# Output of a DFT surrogate for possibly hypothetical materials

We ran ML-DFT-PBEsol on ordered Hf0.5Ti0.5Mn2 (No. 216) and found that its lead of parallel spins over the best other order is 5 meV per magnetic atom.